Surrogate-model predictions

cubic SrTiO3 (100) covered by tetragonal Ta2B (101)
functional: estimated r2SCAN+rVV10
remark: this method failed a lab check: work of separation
ideal work of separation: 3 J m-2

hexagonal TaSi2 (10-10) covered by hexagonal PtSn (10-11)
functional: estimated r2SCAN+rVV10
ideal work of separation: 3.36 J m-2